ML-HSE06 + spin-orbit coupling predicts that the GaAsP (12.5% P)–In0.75Al0.25As0.9375Sb0.0625 heterointerface grown on GaAs(001) (remark: this method failed a lab check) has a barrier height for electrons going from the first layer to the second layer of -0.32 eV.